# Machine-learning estimates for possibly hypothetical materials (not calculations)

Q: What does ML-r²SCAN+rVV10 give for a Ni₃Se₂ (101̄1)/LaSn₃ (110) junction?
A: The contact potential V_c is 1.04 eV.